Approximate values from a learned model for materials that may not exist (not calculations).

With ML-DFT-r2SCAN, we obtain for orthorhombic Sr4Sb2O in Pca21, orthorhombic an electronic permittivity of 7.11.
With ML-DFT-r2SCAN, we obtain for amorphous Si67Ca33 oxide (remark: a learned potential made the glass) a static dielectric constant of 6.88.
With ML-DFT-r2SCAN, we obtain for TaSn2 on CdSe(10-10) an interface energy of 0.65 J/m².
With ML-r2SCAN+rVV10, we obtain for the neutral Se vacancy in cubic MgCd7Se8 in F-43m, cubic (selenium-rich environment) a formation energy of 3.01 eV.
With ML-r2SCAN+U, we obtain for tetragonal MnInAsO5 in P4/nmm, tetragonal a shear modulus of 41.7 GPa.
With ML-r2SCAN+rVV10, we obtain for amorphous 48.6MgO-43.2HfO2-8.1Ga2O3 (mol%) (remark: a learned potential made the glass) a density of 6.54 g/cm³.
With ML-r2SCAN with HSE06 band edges, we obtain for the O vacancy in rhombohedral BaCaBi4O8 in R3m, rhombohedral (remark: further charges may be stable) a transition level above valence band (+1/0) of 2.07 eV.
With ML-DFT-r2SCAN, we obtain for cubic Zr5Cu6Sn6(110) in Im-3m, cubic a surface energy of 1.19 J/m2.
Calculations on the amorphous HfSiO4–largely disordered MgTa interface with ML-DFT-r2SCAN (remark: a learned potential made the glass; this method failed a lab check) yield an effective work function of 3.73 eV.
With ML-DFT-HSE06, we obtain for tetragonal Cd2OSe in I-42d, tetragonal an electronic permittivity of 6.25.
With an ML model of a learned potential, we obtain for a-Si0.95Al0.05O1.64N0.224 a density of 2.34 g/cm³.
With ML-DFT-r2SCAN, we obtain for cubic CaZrIr4 in F-43m, cubic a predicted band gap of 0.00 eV.
Calculations on monoclinic CaLa4Co2 in C2/m, monoclinic with ML-DFT-r2SCAN yield a formation energy of 0.05 eV/atom.
With ML-DFT-HSE06, we obtain for monoclinic Na4WSe4S in P21, monoclinic a predicted band gap of 1.62 eV.
Calculations on tetragonal AcOAt(111) in P4/nmm, tetragonal with ML-DFT-r2SCAN yield an ionization potential of 5.02 eV.
Calculations on amorphous P53H35N12 at 2.168 g/cm³ with ML-r2SCAN+rVV10 (remark: a learned potential made the glass) yield a formation energy of -0.03 eV/atom.
With ML-r2SCAN+rVV10 with HSE06 band edges, we obtain for Fdd2 PdF4(100) on R-3c Al2O3(0001) a valence offset (film less substrate) of -0.76 eV.
Calculations on cubic TiNi3 in Pm-3m, cubic with ML-r2SCAN, from the Fermi surface yield a mean plasma frequency of 2.51 eV.
With ML-DFT-r2SCAN, we obtain for a neutral Te vacancy in SrZnSeTe in Pnma (Te-rich) a formation energy of 3.11 eV.
Calculations on a-Si0.85Al0.15O1.424N0.334 with ML-DFT-r2SCAN (remark: a learned potential made the glass) yield a static dielectric constant of 5.06.
Calculations on a Bi(01-15) contact on Bi2Te2S(0001) with ML-r2SCAN+rVV10 with HSE06 band edges (remark: this method failed a lab check) yield an electron barrier of -0.78 eV.
Calculations on LuMnAl in Imma with ML-DFT-r2SCAN yield a shear modulus of 60 GPa.
With ML-HSE06 + spin-orbit coupling, we obtain for a CdS/Al0.125Ga0.875As0.1875Sb0.8125 heterostructure, pseudomorphic on InP(001) (remark: this method failed a lab check) an electron barrier from the first layer into the second of 0.74 eV.
Calculations on a Zn atom occupying a Ga lattice site in monoclinic GaIn7N8 in Cm, monoclinic with an ML model of the study of a defect (r2SCAN, against HSE06's band edges, with one trapped carrier's self-interaction removed) (remark: further charges may be stable) yield a defect's formation energy in mid-gap, under the growth that favours it of 1.54 eV.